Approximate values from a learned model for real and hypothetical materials (not first-principles results).

When Sr2Pb2S3O (R-3m) is calculated with ML-r2SCAN+rVV10, the shear modulus is 32.0 GPa.

When La4W2TeO15 (C2/c) is calculated with ML-r2SCAN+U, the bulk modulus is 114 GPa.

We ran ML-DFT-r2SCAN on CsNaSnSi3As6 (P-1) and found that its mean lattice thermal conductivity with one isotope of each element at 300 K by the Boltzmann equation in r2SCAN is 0.66 W/(m K).

When the neutral aluminum vacancy in LiNiAl2 (P4/mmm) (Al-rich limit) is calculated with ML-DFT-r2SCAN, the formation energy is 1.96 eV.